1. trigonal CsFe(SO4)2 (P-3, trigonal): ML-r²SCAN+U (remark: without LO-TO splitting) ω_max(Γ) 1260 cm^-1
2. amorphous Te89Na11 oxide: ML-r2SCAN meta-GGA (remark: a learned potential made the glass) static relative permittivity ε_r 22.8
3. monoclinic K3As2O4 (P21, monoclinic): ML-r2SCAN meta-GGA hole effective mass m_p* 4.9 m₀
4. rhombohedral TlSmTe2 (R-3m, rhombohedral), substitutional Zr on the Sm site (ZrSm), in the growth that favours it most: ML-r²SCAN+rVV10 with HSE06 band edges (remark: further charges may be stable) formation energy with the Fermi level at midgap 0.51 eV
5. tetragonal Sr3Zn (P4/mmm, tetragonal): ML-r2SCAN meta-GGA modulus of elasticity in shear 11.0 GPa
6. Cu2CdSiSe4(010) with a PtSi(011) overlayer: ML-r²SCAN+rVV10 with HSE06 band edges (remark: this method failed a lab check) φ_Bn 0.51 eV
7. MgCu3O4 (Cmmm), (001) surface: ML-r2SCAN meta-GGA surface energy per unit area 0.86 J/m2
8. tetragonal KCaWReO8 (I4, tetragonal): ML-r2SCAN meta-GGA heat of formation -2.42 eV/atom